Within ML-r2SCAN+rVV10, Ni(001) bonded to WO₃(001) (remark: this method failed a lab check) is found to have a work of separation of 1.2 J/m².
Within ML-r2SCAN, the (010) facet of intermetallic ZrInSn (space group Cmcm) is found to have a work function of 4.0 eV.
Within ML-HSE06 + spin-orbit coupling, the GaAs/GaP₀.₁₈₇₅Sb₀.₈₁₂₅ heterojunction, pseudomorphic on GaAs(001) (remark: this method failed a lab check) is found to have a hole barrier from the first layer into the second of -0.9 eV.
Within ML-HSE06 + spin-orbit coupling, Cd0.875Mg0.125Te/Hg0.1875Cd0.8125Se0.1875Te0.8125 on CdTe(110) (remark: this method failed a lab check) is found to have an electron barrier from the first layer into the second of -0.6 eV.
Within ML-r2SCAN, ScAl2F9 (space group P-3m1) is found to have a bulk modulus of 112 GPa.
the Ti₄P₃/GaAs(001) interface was studied in ML-r2SCAN with HSE06 band edges (remark: this method failed a lab check), where its electron barrier equals 0.7 eV.
Within ML-r2SCAN, glassy hafnium zirconium lanthanum oxynitride (Zr/(Hf+Zr+La) = 0.1, La/(Hf+Zr+La) = 0.08, N/(N+O) = 0.53) (remark: a learned potential made the glass) is found to have a static dielectric constant of 26.
intermetallic V₄W₅Mo₄ (space group C2/m) was studied in ML-r2SCAN, where its formation energy equals -0.1 eV per atom.